Machine-learning estimates, not calculations

SiGe, ordered as zinc blende (the real alloy is random), Mg_i in the 0 charge state by ML-r2SCAN -> rate-limiting migration barrier 1.29 eV
zinc-blende ZnSe, Al_Zn substitutional defect paired with a single C atom replacing Se at nearest-neighbour distance by estimated HSE06 -> binding energy of the pair in charge state 0 0.86 eV
3C-SiC, Cl on C's site next to F on Si's site by surrogate HSE06 -> binding energy (positive if they attract) (Cl_C(+3) + F_Si(+1) → Cl_C–F_Si(+4)) 0.86 eV
HfO2 [Pca21], complex of In at a Hf site and Sn at a Hf site by ML-predicted HSE06 (remark: shallow levels aren't counted) -> E_C − ε(-1/-3) 1.31 eV
GaP [F-43m], migration of interstitial C, zinc-blende, charge -2 by ML-predicted r2SCAN -> migration barrier 1.14 eV
cubic Sc2O3 [Ia-3], Zr-on-Sc substitution next to the Cu interstitial by estimated HSE06 -> neutral complex dissociation energy 1.13 eV
CuAu-type InGaAs2, Fe on Ga's site next to Hf on Ga's site, an ordered alloy by estimated HSE06 -> energy lowering upon pairing, Fe_Ga(0) + Hf_Ga(+1) → Fe_Ga–Hf_Ga(+1) 0.12 eV
beta-Si3N4, tin at a silicon site paired with a V_Si vacancy by estimated HSE06 (remark: shallow levels aren't counted) -> thermodynamic charge transition level (0/-1) from the valence band 1.31 eV
cubic BN, Se on interstitial sites with charge +1 by ML-predicted r2SCAN -> migration barrier 2.35 eV
hexagonal GaN, F substituting for N next to a Be atom at an interstitial site by estimated HSE06 (remark: shallow levels aren't counted) -> thermodynamic +4/+2 level above the valence band 1.43 eV
germanium, 1NN complex of a single I atom replacing Ge with the Bi-on-Ge substitution by surrogate HSE06 -> binding energy (Fermi level at mid-gap) 0.34 eV
Y2O3, N on interstitial sites in charge state -1, bixbyite by estimated HSE06 -> long-range migration barrier 1.72 eV
alpha-quartz SiO2 [P3221], interstitial Cu next to interstitial H by ML-predicted HSE06 (remark: shallow levels aren't counted) -> 0/-2 charge-state transition energy above the VBM 7.19 eV
rhombohedral perovskite AlLaO3, C interstitial defect adjacent to a vanadium interstitial defect by estimated HSE -> pair binding energy (positive if bound) for C_i⁴⁺ + vanadium_i²⁺ → (C_i-vanadium_i)⁶⁺ -0.88 eV
α-Al2O3, Cu_i-K_i complex by estimated HSE06 -> charge-conserving binding energy for Cu_i(+2) + K_i(+1) → Cu_i–K_i(+3) -0.58 eV
bulk 2H-WSe2, Li at an interstitial site directly beside a single Mn interstitial by estimated HSE06 (remark: shallow levels aren't counted) -> +3/+2 thermodynamic level (from VBM) 0.42 eV